Si1−xGex (x = 0.1875)/Si1−xGex (x = 0.15625) heterojunction on Ge(110)
functional: ML-HSE06 + SOC
remark: this method failed a lab check
electron barrier from the first layer into the second: 0.0 eV

InAs/In0.75Ga0.25As0.3125P0.6875 heterojunction on In0.25Al0.75Sb(001)
functional: ML-HSE06 + SOC
remark: this method failed a lab check
electron barrier from the first layer into the second: 0.3 eV

Hg0.5625Cd0.4375S0.125Se0.875/Zn0.75Mg0.25S0.125Te0.875 heterojunction on ZnTe(001)
functional: ML-HSE06 + SOC
remark: this method failed a lab check
electron barrier from the first layer into the second: 1.7 eV

Al0.5Ga0.5P0.6875Sb0.3125/AlxGa1−xAs (x = 0.4375) heterojunction on Al0.125Ga0.875As(001)
functional: ML-HSE06 + SOC
remark: this method failed a lab check
electron barrier from the first layer into the second: 0.2 eV

Hg0.625Zn0.375S0.8125Te0.1875/ZnxMg1−xSe (x = 0.5625) heterojunction on Zn0.75Cd0.25Se(001)
functional: ML-HSE06 + SOC
remark: this method failed a lab check
electron barrier from the first layer into the second: 1.3 eV

Al0.75Ga0.25As/AlAs0.8125Sb0.1875 on GaAs(001)
functional: ML-HSE06 + SOC
remark: this method failed a lab check
electron barrier from the first layer into the second: -0.2 eV

AlAs1−xPx (x = 0.125)/AlAs1−xPx (x = 0.3125) heterojunction on AlAs(001)
functional: ML-HSE06 + SOC
remark: this method failed a lab check
electron barrier from the first layer into the second: -0.1 eV

InxAl1−xAs (x = 0.5)/AlAs heterojunction on In0.8125Al0.1875As(001)
functional: ML-HSE06 + SOC
remark: this method failed a lab check
electron barrier from the first layer into the second: 0.1 eV

HgxZn1−xSe (x = 0.5625)/In0.125Ga0.875As0.8125P0.1875 heterojunction on InAs(001)
functional: ML-HSE06 + SOC
remark: this method failed a lab check
electron barrier from the first layer into the second: 0.4 eV

In0.4375Al0.3125Ga0.25P/Zn0.625Cd0.375S0.5Se0.5 heterojunction on GaAs(001)
functional: ML-HSE06 + SOC
remark: this method failed a lab check
electron barrier from the first layer into the second: -0.5 eV

MgS1−xTex (x = 0.75)/GaSb heterojunction on ZnTe(001)
functional: ML-HSE06 + SOC
remark: this method failed a lab check
electron barrier from the first layer into the second: -0.6 eV

Ge1−xSnx (x = 0.0625)/Si1−xGex (x = 0.71875) heterojunction on Ge(110)
functional: ML-HSE06 + SOC
remark: this method failed a lab check
electron barrier from the first layer into the second: 0.1 eV

GaP/GaAs on GaAs(001)
functional: ML-HSE06 + SOC
remark: this method failed a lab check
electron barrier from the first layer into the second: 0.0 eV

GaAs0.625P0.1875Sb0.1875/MgS1−xTex (x = 0.6875) heterojunction on GaSb(110)
functional: ML-HSE06 + SOC
remark: this method failed a lab check
electron barrier from the first layer into the second: 1.4 eV

In0.1875Al0.8125As0.3125Sb0.6875/GaAs1−xSbx (x = 0.9375) heterojunction on GaAs(001)
functional: ML-HSE06 + SOC
remark: this method failed a lab check
electron barrier from the first layer into the second: 0.2 eV

Ge1−xSnx (x = 0.09375)/Si heterojunction on Si(110)
functional: ML-HSE06 + SOC
remark: this method failed a lab check
electron barrier from the first layer into the second: 0.1 eV

In0.4375Ga0.5625As0.6875Sb0.3125/In0.6875Ga0.3125P0.6875Sb0.3125 heterojunction on GaSb(001)
functional: ML-HSE06 + SOC
remark: this method failed a lab check
electron barrier from the first layer into the second: 0.2 eV

Zn0.9375Cd0.0625S0.1875Se0.8125/In0.3125Al0.6875As0.125P0.875 heterojunction on Ge(110)
functional: ML-HSE06 + SOC
remark: this method failed a lab check
electron barrier from the first layer into the second: 0.1 eV

Al0.25Ga0.75As0.875P0.125/GaAs1−xPx (x = 0.3125) heterojunction on GaAs(001)
functional: ML-HSE06 + SOC
remark: this method failed a lab check
electron barrier from the first layer into the second: -0.1 eV

InxGa1−xAs (x = 0.5)/GaAs1−xSbx (x = 0.25) heterojunction on GaAs(001)
functional: ML-HSE06 + SOC
remark: this method failed a lab check
electron barrier from the first layer into the second: 0.4 eV

Zn0.1875Cd0.8125S/AlP0.875Sb0.125 on Ge(110)
functional: ML-HSE06 + SOC
remark: this method failed a lab check
electron barrier from the first layer into the second: 0.5 eV

In0.875Ga0.125As0.5Sb0.5/InP on In0.0625Ga0.9375Sb(110)
functional: ML-HSE06 + SOC
remark: this method failed a lab check
electron barrier from the first layer into the second: -0.1 eV

GaAs1−xSbx (x = 0.6875)/InxAl1−xAs (x = 0.5) heterojunction on GaP(001)
functional: ML-HSE06 + SOC
remark: this method failed a lab check
electron barrier from the first layer into the second: -0.1 eV

Al0.75Ga0.25As0.4375P0.5625/AlP1−xSbx (x = 0.0625) heterojunction on GaSb(110)
functional: ML-HSE06 + SOC
remark: this method failed a lab check
electron barrier from the first layer into the second: 0.0 eV